| crystal | symmetry | system | theory | activation barrier for hopping [eV] |
|---|---|---|---|---|
| YNiZn3 | Cmmm | Zn migration by the interstitial mechanism, path: the easiest | ML-r2SCAN on a learned potential's paths | 0.2 |
| double perovskite Ba2HoRuO6 | - | O vacancy diffusion, ion charge: -2, path: the easiest | ML-HSE06 on a learned potential's paths | 1.1 |